In₀.₁₈₇₅Al₀.₁₈₇₅Ga₀.₆₂₅As₀.₃₁₂₅Sb₀.₆₈₇₅/AlAs₀.₁₂₅Sb₀.₈₇₅ interface (substrate: AlSb(001)); ML-HSE06 + SOC (remark: this method failed a lab check); conduction-band offset (AlAs₀.₁₂₅Sb₀.₈₇₅ minus In₀.₁₈₇₅Al₀.₁₈₇₅Ga₀.₆₂₅As₀.₃₁₂₅Sb₀.₆₈₇₅) 0.66 eV
In0.1875Ga0.8125As0.3125P0.6875/In0.125Ga0.875As0.75Sb0.25 on GaP(001); ML-HSE06 + SOC (remark: this method failed a lab check); conduction-band offset (In₀.₁₂₅Ga₀.₈₇₅As₀.₇₅Sb₀.₂₅ minus In₀.₁₈₇₅Ga₀.₈₁₂₅As₀.₃₁₂₅P₀.₆₈₇₅) -0.28 eV
In₀.₁₈₇₅Al₀.₀₆₂₅Ga₀.₇₅Sb/AlSb interface (substrate: In₀.₃₇₅Al₀.₆₂₅Sb(110)); ML-HSE06 + SOC (remark: this method failed a lab check); conduction-band offset (AlSb minus In₀.₁₈₇₅Al₀.₀₆₂₅Ga₀.₇₅Sb) 0.78 eV
Al₀.₈₇₅Ga₀.₁₂₅P/Si₀.₇₅Ge₀.₂₅ interface (substrate: AlP(001)); ML-HSE06 + SOC (remark: this method failed a lab check); conduction-band offset (Si₀.₇₅Ge₀.₂₅ minus Al₀.₈₇₅Ga₀.₁₂₅P) 0.07 eV
InAs₀.₁₂₅P₀.₈₇₅/InAs₀.₁₈₇₅P₀.₈₁₂₅ interface (substrate: InP(001)); ML-HSE06 + SOC (remark: this method failed a lab check); conduction-band offset (InAs₀.₁₈₇₅P₀.₈₁₂₅ minus InAs₀.₁₂₅P₀.₈₇₅) -0.03 eV
GaAs/In₀.₀₆₂₅Al₀.₈₇₅Ga₀.₀₆₂₅As interface (substrate: GaAs(001)); ML-HSE06 + SOC (remark: this method failed a lab check); conduction-band offset (In₀.₀₆₂₅Al₀.₈₇₅Ga₀.₀₆₂₅As minus GaAs) 0.14 eV
Si₀.₇₁₈₇₅Ge₀.₂₈₁₂₅/Si₀.₆₈₇₅Ge₀.₃₁₂₅ interface (substrate: Ge(001)); ML-HSE06 + SOC (remark: this method failed a lab check); conduction-band offset (Si₀.₆₈₇₅Ge₀.₃₁₂₅ minus Si₀.₇₁₈₇₅Ge₀.₂₈₁₂₅) 0.03 eV
Al0.125Ga0.875As/AlAs on Ge(110); ML-HSE06 + SOC (remark: this method failed a lab check); conduction-band offset (AlAs minus Al₀.₁₂₅Ga₀.₈₇₅As) 0.00 eV
Hg₀.₅₆₂₅Mg₀.₄₃₇₅S₀.₅₆₂₅Te₀.₄₃₇₅/Si₀.₂₁₈₇₅Ge₀.₇₈₁₂₅ interface (substrate: Si(001)); ML-HSE06 + SOC (remark: this method failed a lab check); conduction-band offset (Si₀.₂₁₈₇₅Ge₀.₇₈₁₂₅ minus Hg₀.₅₆₂₅Mg₀.₄₃₇₅S₀.₅₆₂₅Te₀.₄₃₇₅) 0.52 eV
In0.375Al0.625P/AlAs0.6875P0.3125 on GaAs(001); ML-HSE06 + SOC (remark: this method failed a lab check); conduction-band offset (AlAs₀.₆₈₇₅P₀.₃₁₂₅ minus In₀.₃₇₅Al₀.₆₂₅P) -0.06 eV
Zn0.4375Cd0.5625Se/Cd0.875Mg0.125S0.875Se0.125 on Zn0.625Cd0.375Se(001); ML-HSE06 + SOC (remark: this method failed a lab check); conduction-band offset (Cd₀.₈₇₅Mg₀.₁₂₅S₀.₈₇₅Se₀.₁₂₅ minus Zn₀.₄₃₇₅Cd₀.₅₆₂₅Se) -0.05 eV
In₀.₇₅Al₀.₁₈₇₅Ga₀.₀₆₂₅P/In₀.₅₆₂₅Al₀.₄₃₇₅As₀.₆₂₅P₀.₃₇₅ interface (substrate: InAs(110)); ML-HSE06 + SOC (remark: this method failed a lab check); conduction-band offset (In₀.₅₆₂₅Al₀.₄₃₇₅As₀.₆₂₅P₀.₃₇₅ minus In₀.₇₅Al₀.₁₈₇₅Ga₀.₀₆₂₅P) 0.07 eV
ZnO/In0.125Ga0.875N on GaN(0001); ML-HSE06 + SOC (remark: this method failed a lab check); conduction-band offset (In₀.₁₂₅Ga₀.₈₇₅N minus ZnO) 0.00 eV
In₀.₃₇₅Al₀.₆₂₅P/In₀.₁₂₅Ga₀.₈₇₅P interface (substrate: AlP(001)); ML-HSE06 + SOC (remark: this method failed a lab check); conduction-band offset (In₀.₁₂₅Ga₀.₈₇₅P minus In₀.₃₇₅Al₀.₆₂₅P) 0.41 eV
Si₀.₄₆₈₇₅Ge₀.₅₃₁₂₅/Si interface (substrate: GaAs(110)); ML-HSE06 + SOC (remark: this method failed a lab check); conduction-band offset (Si minus Si₀.₄₆₈₇₅Ge₀.₅₃₁₂₅) -0.32 eV
In0.25Ga0.75As0.25P0.75/In0.0625Al0.875Ga0.0625As on GaAs(001); ML-HSE06 + SOC (remark: this method failed a lab check); conduction-band offset (In₀.₀₆₂₅Al₀.₈₇₅Ga₀.₀₆₂₅As minus In₀.₂₅Ga₀.₇₅As₀.₂₅P₀.₇₅) -0.02 eV